Within ML-r²SCAN, V_C^{0} in Al4CO2 (space group P-62m) (in the carbon-rich limit) is found to have a defect formation enthalpy ΔHf of 2.56 eV.

Within ML-r2SCAN+rVV10, Vac_O^{0} in VOF3 (space group P2_1/c) (in the oxygen-rich limit) is found to have a defect formation enthalpy ΔHf of 2.61 eV.

Within ML-r²SCAN, V_C^{0} in Ga3Ni5B3CSe5 (space group P6_3/mcm) (in the carbon-rich limit) is found to have a defect formation enthalpy ΔHf of 1.09 eV.

A neutral O vacancy in Ba2CuRuO6 (space group P4/mmm) (O-rich) was studied in ML-r²SCAN, where its defect formation enthalpy ΔHf equals 0.65 eV.

Within ML-r²SCAN, V_Cd^{0} in B1 CdO (in the cadmium-rich limit) is found to have a defect formation enthalpy ΔHf of 4.52 eV.

Within ML-HSE, V_Se^{0} in Y2AlCoSe4 (space group P-3m1) (in the selenium-rich limit) is found to have a defect formation enthalpy ΔHf of 3.76 eV.

Within ML-HSE, V_O^{0} in C13H12N4O2 (space group P-1) (in the oxygen-rich limit) is found to have a defect formation enthalpy ΔHf of 2.10 eV.

V_Ir^{0} in Ti2RuIr (space group Fm-3m) (in the iridium-rich limit) was studied in ML-r²SCAN, where its defect formation enthalpy ΔHf equals 1.76 eV.

Within ML-r²SCAN, a neutral Ti vacancy in Ti7TaS8 (space group Fm-3m) (Ti-rich) is found to have a defect formation enthalpy ΔHf of 0.32 eV.

V_Ge^{0} in Sr3Ga3SbGe2O14 (space group P321) (in the germanium-rich limit) was studied in ML-r²SCAN, where its defect formation enthalpy ΔHf equals 9.51 eV.

Within ML-r²SCAN, a neutral O vacancy in Y2ScInO6 (space group P21/c) (O-rich) is found to have a defect formation enthalpy ΔHf of 5.31 eV.

Within ML-r2SCAN+U, a neutral O vacancy in Cd2InFe3O8 (space group P4/mmm) (O-rich) is found to have a defect formation enthalpy ΔHf of 3.67 eV.

A neutral Cu vacancy in CaCuBi (space group P63/mmc) (Cu-rich) was studied in ML-r2SCAN+rVV10, where its defect formation enthalpy ΔHf equals -0.38 eV.

Within ML-r²SCAN, V_N^{0} in Hf2N2Se (space group P-3m1) (in the nitrogen-rich limit) is found to have a defect formation enthalpy ΔHf of 3.52 eV.

Within ML-r2SCAN+rVV10, V_Ag^{0} in AgBi4S7 (space group Cm) (in the silver-rich limit) is found to have a defect formation enthalpy ΔHf of 1.01 eV.

V_Ca^{0} in Ca4Al7Bi6 (space group Im-3m) (in the calcium-rich limit) was studied in ML-r²SCAN, where its defect formation enthalpy ΔHf equals 1.66 eV.